Surrogate-model predictions

* orthorhombic aluminum tantalate (010) on rhombohedral RbSmSe2(0001): estimated r2SCAN+rVV10 W_sep 0.29 J m-2
* Fm-3m HfB12(100) on Fm-3m Rh(111): estimated r2SCAN+rVV10 W_sep 5.13 J m-2
* cubic PtAl(110) on rhombohedral TlErS2(0001): estimated r2SCAN+rVV10 (remark: this method failed a lab check: work of separation) W_sep 0.8 J m-2
* P3121 AlPO4(10-10) on R-3c GaF3(01-12): estimated r2SCAN+rVV10 W_sep 1.4 J m-2